# Predictions of a model fitted to DFT for possibly hypothetical materials

According to an ML model of a dielectric-dependent hybrid with spin–orbit coupling, the β-Al₁.₂₅In₀.₅Ga₀.₂₅O₃/β-Ga₂O₃ heterojunction grown on β-Al₁.₂₅In₀.₂₅Ga₀.₅O₃(010) (remark: this method failed a lab check) has a conduction band offset ΔEc (positive if lower in the first layer) of -0.37 eV.
According to an ML model of a dielectric-dependent hybrid with spin–orbit coupling, La0.5Y0.5LuO3/La0.5Bi0.5In0.5Lu0.5O3 on PrScO3(001) (remark: this method failed a lab check) has a conduction band offset ΔEc (positive if lower in the first layer) of -2.08 eV.